Rough figures, taken from calculations and perturbed at random

formula & symmetry & case & method & E(0/1-) - E_VBM [eV] \\
\hline
monoclinic HfO2 & No. 14 & substitutional Y impurity at the Hf site next to a substitutional W impurity at the Hf site & approximate hybrid DFT (HSE06) & 3.63 \\